Surrogate-model predictions

Formula & Functional & Remark & Work of separation [J/m²] \\
\hline
interface between Cu(001) and LiYF$_4$(101) & ML-r²SCAN+rVV10 & this method failed a lab check: a work of adhesion's change between two substrates & 0.48 \\
cubic CoSi(110)/cubic SrCl$_2$(110) interface & ML-r²SCAN+rVV10 & this method failed a lab check: work of separation & 0.37 \\